Q: What does ML-r2SCAN meta-GGA give for Ra6Ga21Ge3Bi10O12 in R3m (remark: without LO-TO splitting)?
A: The highest phonon wavenumber at q = 0 (without LO–TO splitting) is 587 cm⁻¹.

Q: What does ML-r2SCAN meta-GGA give for Ga4Ge3O12 in P-1?
A: The ion-clamped dielectric constant is 3.86.

Task: estimate the ML-r2SCAN on a learned potential's paths result for oxygen hopping between interstitial positions in Bi2SrO6 in P-31m (path: the easiest).
Answer: migration energy ΔEm 1.49 eV

Q: What does ML-HSE06 hybrid DFT give for a lithium dopant on a hydrogen site in C22H12S in P21 (remark: further charges may be stable)?
A: The acceptor ionization energy (0/1−) is 2.44 eV.

Q: What does ML-HSE06 hybrid DFT give for GaNaGe2Se6(010) surface in Cc (from the bulk band edges)?
A: The ionization potential is 6.35 eV.

Task: estimate the ML-HSE06 hybrid DFT result for interstitial O in Ba3CoO4 in C2/c (remark: further charges may be stable).
Answer: (1+/0) defect level above the top of the valence band 0.29 eV

Q: What does ML-r2SCAN+U give for NiGdF5 in P-1?
A: The electron effective mass m* is 30 m_e.

Q: What does ML-r2SCAN meta-GGA give for In2Ba3Te5Cl2 in I4/mmm?
A: The ion-clamped dielectric constant is 6.60.